# Learned estimates of DFT results for possibly hypothetical materials (not calculations)

We ran ML-r2SCAN on Y-Al-Si-O-N glass (cation ratio Y:Al:Si = 53:31:16, N/(N+O) = 0.2) (remark: a learned potential made the glass) and found that its predicted gap with tail states is 3.38 eV.

When amorphous Ga8Si4Te88 is calculated with ML-HSE06 (remark: a learned potential made the glass), the predicted gap without tail states is 1.21 eV.

We ran ML-r2SCAN on Si-Y-Ta-O-N glass (cation ratio Si:Y:Ta = 48:41:11, N/(N+O) = 0.3) (remark: a learned potential made the glass) and found that its predicted gap with tail states is 3.16 eV.

When SiLaMgOx glass (Si:La:Mg = 45:28:27) is calculated with ML-r2SCAN (remark: a learned potential made the glass), the predicted gap with tail states is 4.43 eV.

When Ge–Si–As–Te–Se glass (26 at.% Ge, 14 at.% Si, 7 at.% As, 22 at.% Te and 31 at.% Se) is calculated with ML-HSE06 (remark: a learned potential made the glass), the predicted gap without tail states is 1.75 eV.

We ran ML-HSE06 on GeSb glass (atomic ratio Ge:Sb = 20:80) (remark: a learned potential made the glass) and found that its predicted gap without tail states is 1.25 eV.

When amorphous Ge46Te29S25 is calculated with ML-HSE06 (remark: a learned potential made the glass), the predicted gap without tail states is 1.56 eV.

When Si–As–Te glass (8 at.% Si, 39 at.% As and 53 at.% Te) is calculated with ML-HSE06 (remark: a learned potential made the glass), the predicted gap without tail states is 1.45 eV.

When GeYOx glass (Ge:Y = 82:18) is calculated with ML-r2SCAN (remark: a learned potential made the glass), the predicted gap with tail states is 3.66 eV.

When Si-La-Al-O-N glass (cation ratio Si:La:Al = 50:30:20, N/(N+O) = 0.19) is calculated with ML-r2SCAN (remark: a learned potential made the glass), the predicted gap with tail states is 3.46 eV.

We ran ML-HSE06 on amorphous Al75Sb25 oxynitride with 26% N (remark: a learned potential made the glass) and found that its predicted gap with tail states is 3.32 eV.

We ran ML-HSE06 on Ta-Ga-O-N glass (cation ratio Ta:Ga = 82:18, N/(N+O) = 0.07) (remark: a learned potential made the glass) and found that its predicted gap with tail states is 4.08 eV.